monoclinic C$_{11}$H$_{14}$Cl$_{3}$NO$_{6}$ in P2$_{1}$ by ML-r2SCAN+rVV10 -> m$_{e}$* 10.1 m0
orthorhombic Ag$_{2}$VPO$_{6}$ in P2$_{1}$2$_{1}$2 by ML-r²SCAN -> m$_{e}$* 7.6 m0
tetragonal K$_{3}$LiFe$_{4}$S$_{8}$ in I$\bar{4}$2d by ML-r²SCAN -> m$_{e}$* 7.8 m0
triclinic KH$_{5}$I$_{9}$Br$_{8}$O in P$\bar{1}$ by ML-r2SCAN+rVV10 -> m$_{e}$* 2.9 m0
BaSr2(PO4)2 in R3m by ML-r²SCAN -> m$_{e}$* 0.64 m0
trigonal Y$_{3}$Ga$_{2}$CrO$_{9}$ in P$\bar{3}$m1 by ML-r2SCAN+U -> m$_{e}$* 1.13 m0
monoclinic Ag$_{3}$AsTe$_{2}$S$_{2}$ in C2 by ML-r2SCAN, without spin-orbit coupling, over all directions -> m$_{e}$* 0.215 m0
orthorhombic Nd$_{2}$Ti$_{3}$O$_{8}$Br$_{2}$ in Pbcn by ML-r2SCAN+rVV10 -> m$_{e}$* 6.5 m0
K6O2Se in P31m by ML-r2SCAN+rVV10 -> m$_{e}$* 0.41 m0
monoclinic Ca$_{4}$LaVSiO$_{10}$ in P2$_{1}$ by ML-r²SCAN -> m$_{e}$* 18.1 m0
monoclinic Mg$_{3}$WN$_{4}$ in Pm by ML-r²SCAN -> m$_{e}$* 1.80 m0
monoclinic Hg$_{4}$PdPt$_{3}$Cl$_{24}$ in C2/m by ML-r2SCAN+rVV10 -> m$_{e}$* 4.5 m0
tetragonal CsK$_{2}$Pb$_{2}$Br$_{7}$ in I4/mmm by ML-r2SCAN+rVV10 -> m$_{e}$* 0.31 m0
tetragonal KSn in I4$_{1}$/acd by ML-r²SCAN -> m$_{e}$* 0.51 m0
cubic CsKWS$_{4}$ in P$\bar{4}$3m by ML-r2SCAN+rVV10 -> m$_{e}$* 1.24 m0
LiMgVO4 in I-4 by ML-r²SCAN -> m$_{e}$* 5.0 m0
triclinic CoNb$_{8}$Mo$_{3}$O$_{32}$ in P1 by ML-r²SCAN -> m$_{e}$* 8.8 m0
monoclinic In$_{3}$SbAsP in Cc by ML-r2SCAN+rVV10 -> m$_{e}$* 0.051 m0
Ba3Nb2S8 in P2/m by ML-r2SCAN+rVV10 -> m$_{e}$* 0.88 m0
TlCo(HCO2)3 in C2/c by ML-r2SCAN+U -> m$_{e}$* 8.2 m0
TmCoO3 in Pnma by ML-r2SCAN+rVV10 -> m$_{e}$* 1.45 m0
monoclinic ZnGe$_{2}$(PO$_{4}$)$_{2}$·H$_{2}$O in P2$_{1}$/c by ML-r2SCAN+U -> m$_{e}$* 0.72 m0
cubic Sr$_{3}$In$_{2}$SiO$_{10}$ in Pa$\bar{3}$ by ML-r2SCAN, without spin-orbit coupling, over all directions -> m$_{e}$* 0.57 m0
rhombohedral K$_{4}$La$_{3}$ScS$_{8}$ in R$\bar{3}$m by ML-r2SCAN+rVV10 -> m$_{e}$* 0.83 m0
ZrFe3RhCl14 in P63/m by ML-r2SCAN+U+rVV10 -> m$_{e}$* 17.8 m0
C11H13N3O9Zn in P-1 by ML-r2SCAN+rVV10 -> m$_{e}$* 6.2 m0
CaBi6O4(VO4)4 in Cmce by ML-r²SCAN -> m$_{e}$* 2.8 m0
OsMo7Se16 in Cm by ML-r²SCAN -> m$_{e}$* 2.37 m0
hexagonal K$_{3}$ScF$_{6}$ in P6$_{3}$22 by ML-r²SCAN -> m$_{e}$* 0.67 m0
MgZnBeO3 in P61 by ML-r²SCAN -> m$_{e}$* 0.41 m0
trigonal Cd$_{4}$O$_{3}$(OH)$_{2}$ in P$\bar{3}$m1 by ML-r²SCAN -> m$_{e}$* 0.223 m0
tetragonal Ti$_{2}$CrGeHO$_{8}$ in P4$_{2}$nm by ML-r2SCAN+U -> m$_{e}$* 3.9 m0